Neural-network predictions (not simulated directly).

formula	space group	method	absorption of a small sphere in water (400 to 700 nm) [μm²/μm³]
Ta<sub>2</sub>Te<sub>3</sub>	C2/m, monoclinic	ML-r2SCAN+rVV10	10.8